| Crystal | Space group | Case | Functional | Remark | Result |
|---|---|---|---|---|---|
| TlGaMo2O8 | Pnma | - | ML-r2SCAN meta-GGA | - | shear modulus 21.4 GPa |
| HfGe2/AlGaN2(0001) metal-semiconductor junction | - | - | ML-r2SCAN with HSE06 band edges | this method failed a lab check | electron barrier 1.15 eV |
| Li2MgSiSe4 | I-42m | - | ML-r2SCAN meta-GGA | - | mean lattice thermal conductivity with one isotope of each element at 300 K by the Boltzmann equation in r2SCAN 8.3 W/(m K) |
| Ca2PdO4 | Cmmm | (110) facet | ML-r2SCAN+rVV10 | - | ionization energy 2.89 eV |
| Na2ScAlSi4O12 | C2 | - | ML-r2SCAN+U | - | hole mass 5.3 m_e |
| Hf2Zr9SbO24 | P2 | - | ML-HSE06 hybrid DFT | - | estimated band gap 2.28 eV |
| RuO(NO3)2 | P-42_1m | - | ML-r2SCAN meta-GGA | - | electronic permittivity by r2SCAN 3.92 |
| Fe3Ge | I4/mmm | - | ML-r2SCAN meta-GGA | - | phonon-limited resistivity at 300 K 15.4 μΩ cm |
| Y4AlSiN2 | Pm | - | ML-r2SCAN meta-GGA | - | phonon-limited resistivity at 300 K 54 μΩ cm |
| Ni3Ru8Lu8 | P4/mmm | - | ML-r2SCAN meta-GGA | - | formation energy -0.46 eV/atom |
| Ge10H8CoN8O2 | P-1 | - | ML-r2SCAN+rVV10 | - | hole mass 5.6 m_e |
| glassy Si–Mg–O–N (33.7 at.% Si, 1.8 at.% Mg, 55.5 at.% O and 9 at.% N) | - | - | ML-r2SCAN+rVV10 | a learned potential made the glass | formation energy -2.64 eV/atom |
| AgC3O2N4H3 | P1 | neutral C vacancy (V_C), μ_C at the C-rich limit | ML-r2SCAN meta-GGA | - | formation energy 0.93 eV |
| Tb2Co2Cl | P6/mmm | - | ML-r2SCAN meta-GGA | without LO-TO splitting | highest zone-center phonon frequency 285 cm-1 |
| SrGeO3/NaTa0.75Nb0.25O3 heterojunction, coherently strained to (001)-oriented SrTiO3 | - | - | an ML model of a dielectric-dependent hybrid+SOC | this method failed a lab check | electron barrier from the first layer into the second 1.51 eV |
| Mn2AlFe2GeMo2 | I4/mmm | - | ML-r2SCAN+rVV10 | - | estimated band gap 0.00 eV |